Properties predicted by machine learning for possibly hypothetical materials.

ML-r2SCAN+D3 gives amorphous As23La14S54Te9 (remark: a learned potential made the glass) a formation energy per atom (ΔE_f) of -0.5 eV atom⁻¹.
ML-r2SCAN+rVV10 with HSE06 band edges gives cubic LaRu2(100)/tetragonal AlInAs2(100) [zincblende (110)], lattice match 2 (remark: this method failed a lab check) an n-type Schottky barrier height of 0.6 eV.
ML-r2SCAN+rVV10 gives cubic Mg4SrTe5 (P213) an electron band mass of 0.4 m₀.
ML-r2SCAN meta-GGA gives amorphous Si0.68Al0.32O1.528N0.208 (remark: a learned potential made the glass) a formation energy per atom (ΔE_f) of -2.7 eV atom⁻¹.
ML-r2SCAN with HSE06 band edges gives ScB12 on SiGe(110) (remark: this method failed a lab check) an n-type Schottky barrier height of 0.6 eV.
ML-r2SCAN+U gives rhombohedral FeNi2O6V (R3) a formation energy per atom of -1.7 eV atom⁻¹.
ML-BEEF-vdW, on RPBE's structures gives the (010) surface of Zr6Zn7Al13 (Cmmm) an adsorption energy ΔE_H calculated with the BEEF-vdW functional of -0.2 eV.
ML-r2SCAN meta-GGA predicts that La3AgSiSe7 (P63) has a static relative permittivity of 16.